# Estimates from a network trained on simulations for known or invented materials (not calculations)

Be₅TiN₄ [Pmma], neutral nitrogen-site vacancy (V_{N}), N-rich regime
functional: ML-r²SCAN
E_f: 4.8 eV